| Formula | Space group | Theory | Remark | Predicted energy band gap [eV] |
|---|---|---|---|---|
| KTh2Ga2Sn2N2 | R-3m | ML-r2SCAN+rVV10 | - | 0.00 |
| SnPt6La2B | No. 166 | ML-r2SCAN | - | 0.00 |
| ScNdTe6 | No. 6 | ML-r2SCAN+rVV10 | 4f levels left out | 0.00 |
| Th2Co2Al | Amm2 | ML-PBEsol | - | 0.00 |
| WCoN3 | No. 148 | ML-r2SCAN+rVV10 | - | 0.47 |
| Ga4BaGe3 | No. 123 | ML-PBEsol | - | 0.00 |
| TlF3 | C2/m | ML-r2SCAN+rVV10 | - | 2.46 |
| Mg2Pd5Cu | Pbam | ML-r2SCAN | - | 0.00 |